Machine-learning estimates, not calculations

With ML-estimated HSE06, we obtain for the complex formed by a carbon-for-oxygen substitution and an arsenic-for-oxygen substitution in rutile O2Sn (#136) a binding energy E_b for As_O^{1+} + C_O^{4+} → (As_O–C_O)^{5+} (positive = bound) of 2.19 eV.